Estimated by a model fitted to DFT

Crystal & System & Method & Remark & Trap depth E$_{c}$ − E$_{t}$ (+4/+3) [eV] \\
\hline
baddeleyite-type HfO$_{2}$ & defect pair of nitrogen substituting for oxygen and a vacant hafnium site (N$_\text{O}$–Va$_\text{Hf}$) & ML-hybrid DFT (HSE06) & shallow levels aren't counted & 5.42 \\